Machine-learning estimates, not calculations

Within estimated HSE06, Cl on S's site next to interstitial S in bulk 2H-MoS2 (remark: shallow levels aren't counted) is found to have a ε(+1/0) above the valence band maximum of 0.67 eV.

Within estimated HSE06, Te on O's site next to interstitial F in α-Al2O3 [R-3c] is found to have a complex binding energy with E_F at mid-gap of 0.62 eV.

Fe at an interstitial site next to the Si vacancy in diamond cubic Si [Fd-3m] was studied in surrogate HSE06 (remark: shallow levels aren't counted), where its energy of the +1/0 transition above the valence band top equals 0.12 eV.

Within estimated r2SCAN, mobile interstitial Al in charge state +1 in HfO2 (monoclinic) is found to have an activation energy for migration of 2.67 eV.

Within ML-r2SCAN, diffusion of interstitial vanadium in monoclinic zirconia (4+ charge state) is found to have a migration barrier of 2.17 eV.

Within ML-estimated HSE06, Cu_Si bound to a nearest-neighbour Si vacancy in the -1 charge state in 3C-SiC is found to have a migration enthalpy of 4.37 eV.

A complex of Zn at a site normally held by Ga and a single F atom replacing As at nearest-neighbour separation in zinc-blende GaAs [F-43m] was studied in surrogate HSE06 (remark: shallow levels aren't counted), where its transition level above valence band (+1/-1) equals 1.06 eV.

C on N's site next to Se on N's site in BN [F-43m] was studied in surrogate HSE06, where its complex binding energy for total charge 0 equals 0.73 eV.